{"compound": "Mn-Tc-Ni compound Mn2TcNi", "space_group": "#143", "method": "ML-r2SCAN", "Re ε_r at 633 nm wavelength": 2.7}
{"compound": "Ca-Sc-Al-Pt compound Ca3Sc4Al2Pt6", "space_group": "#134", "method": "ML-r2SCAN", "Re ε_r at 633 nm wavelength": -6.0}
{"compound": "Nb3Te5", "space_group": "C2/m", "method": "ML-r²SCAN+rVV10", "Re ε_r at 633 nm wavelength": 8.3}
{"compound": "Ca-Zn compound Ca4Zn", "space_group": "#64", "method": "ML-r²SCAN+rVV10", "Re ε_r at 633 nm wavelength": -8.9}
{"compound": "Hf-In-Fe-Ni compound Hf15In2Fe21Ni21", "space_group": "#47", "method": "ML-r2SCAN", "Re ε_r at 633 nm wavelength": 0.6}
{"compound": "calcium gold silicide (CaAu6Si4)", "space_group": "#191", "method": "ML-r2SCAN", "Re ε_r at 633 nm wavelength": -5.6}
{"compound": "As1 Ca1 Pt2 Si1", "space_group": "#21", "method": "ML-r2SCAN", "Re ε_r at 633 nm wavelength": -1.4}
{"compound": "neodymium zinc nickel carbide (Nd7Zn2Ni34C8)", "space_group": "#156", "method": "ML-r2SCAN", "Re ε_r at 633 nm wavelength": -1.6}
{"compound": "Tc3Ca3TaN8", "space_group": "R-3m", "method": "ML-r2SCAN", "Re ε_r at 633 nm wavelength": 8.4}
{"compound": "Ag-Zn-Al compound Ag12ZnAl3", "space_group": "#123", "method": "ML-r2SCAN", "Re ε_r at 633 nm wavelength": -15.4}
{"compound": "La2Ag12Al5", "space_group": "R-3m", "method": "ML-r2SCAN", "Re ε_r at 633 nm wavelength": -10.3}
{"compound": "Pt-Ru-Sn compound PtRu2Sn2", "space_group": "#139", "method": "ML-r2SCAN", "Re ε_r at 633 nm wavelength": -0.6}
{"compound": "Hf-Ag compound HfAg", "space_group": "#221", "method": "ML-r2SCAN", "Re ε_r at 633 nm wavelength": -2.8}
{"compound": "Ca-Mg-Ni compound CaMg9Ni2", "space_group": "#141", "method": "ML-r2SCAN", "Re ε_r at 633 nm wavelength": -14.1}
{"compound": "Sb2Pt4Al3", "space_group": "Cmce", "method": "ML-r2SCAN", "Re ε_r at 633 nm wavelength": -3.3}
{"compound": "yttrium nickel boride (Y2Ni6B)", "space_group": "#166", "method": "ML-r2SCAN", "Re ε_r at 633 nm wavelength": -0.2}